ML estimates for materials that may not exist:

We ran ML-r2SCAN on orthorhombic Ba2InAlO5 in Cmc21 and found that its hole effective mass mh* is 5 m_0.

When rhombohedral Ba6Sr8Ir in R-3 is calculated with ML-r2SCAN, the resistivity ρ at 300 K is 63 μΩ cm.

When triclinic SrCuSb2O5 in P-1 is calculated with ML-HSE06, the estimated energy gap is 2.6 eV.

We ran ML-r2SCAN+rVV10 on cubic NbN(100) deposited on cubic Ti2C(110) (remark: this method failed a lab check) and found that its separation work is 3.6 J/m².

When orthorhombic KCr5InSiRh in Pnma is calculated with ML-r2SCAN, the resistivity ρ at 300 K is 75 μΩ cm.

When Ta3B4/Ga2AsP(110) is calculated with ML-r2SCAN, the interfacial energy is 1.6 J/m².

We ran an ML model of a dielectric-dependent hybrid with spin–orbit coupling on the β-Al1.5Ga0.5O3/β-LuIn0.25Ga0.75O3 heterojunction, pseudomorphic on β-AlGaO3(010) (remark: this method failed a lab check) and found that its valence-band edge of the first layer above that of the second layer is -0.5 eV.

We ran ML-r2SCAN on amorphous Ni41B32Ta19Ga8 (remark: a learned potential made the glass) and found that its ρ is 10.4 g cm⁻³.

When rhombohedral CeNi(BO3)2 in R-3 is calculated with ML-r2SCAN+U, the hole effective mass mh* is 3.2 m_0.

When orthorhombic BaSrCr2O8 in Pmc21 is calculated with ML-HSE06, the ε_inf is 3.2.

When a vacancy on the Te sublattice (VTe) in tetragonal Bi2O2Te in I4/mmm is calculated with ML-HSE06 (remark: further charges may be stable), the transition level ε(+1/0) measured from the VBM is 0.3 eV.

When the In0.25Ga0.75As0.75Sb0.25/In0.0625Al0.375Ga0.5625As0.1875P0.8125 heterojunction, pseudomorphic on Al0.3125Ga0.6875P(001) is calculated with ML-HSE06 with spin–orbit coupling (remark: this method failed a lab check), the conduction-band edge of the second layer above that of the first layer is 0.2 eV.